At the ML-r²SCAN level, CrGe on AlN(0001) shows an interface energy of 2.43 J/m².